SrMg₇ (P4/mmm, tetragonal) was studied in ML-DFT (r2SCAN), where its elastic tensor component C12 equals 23 GPa.

Ni₄V₂O₉ (P-3c1, trigonal) was studied in ML-DFT (r2SCAN), where its elastic tensor component C12 equals 163 GPa.

NbI₄ (Cmc2₁, orthorhombic) was studied in ML-r²SCAN+rVV10, where its elastic tensor component C12 equals 8 GPa.

Within ML-DFT (r2SCAN), Nb₄BeSnC₂ (P-6m2, hexagonal) is found to have an elastic tensor component C12 of 112 GPa.

Zr₃CTe₃ (P2₁/m, monoclinic) was studied in ML-DFT (r2SCAN), where its elastic tensor component C12 equals 26 GPa.

Y(SeO3)(OH) (P-1) was studied in ML-DFT (r2SCAN), where its elastic tensor component C12 equals 30 GPa.

Within ML-DFT (r2SCAN), Cr₂SiNi₁₈As₂Rh (Pmm2, orthorhombic) is found to have an elastic tensor component C12 of 157 GPa.

Y6Mg23Rh (Fm-3m) was studied in ML-DFT (r2SCAN), where its elastic tensor component C12 equals 37 GPa.